# Predictions of a model fitted to DFT (not first-principles results)

ML-r2SCAN meta-GGA run on Hf3Rh5 on In2AsP(001) finished: interface energy = 0.65 J/m²
ML-r2SCAN meta-GGA run on Zr2Rh/CdZnTe2(110) finished: interface energy = 0.22 J/m²
ML-r2SCAN meta-GGA run on Pd on InAs(110) finished: interface energy = -1.14 J/m²
ML-r2SCAN meta-GGA run on YGa2 on SiGe(110) finished: interface energy = 0.55 J/m²